Within ML-r2SCAN+rVV10, a-Ba–Zr–Te–O (16.3 at.% Ba, 14 at.% Zr, 8.5 at.% Te and 61.2 at.% O) (remark: a learned potential made the glass) is found to have a mass per unit volume of 5.22 g/cc.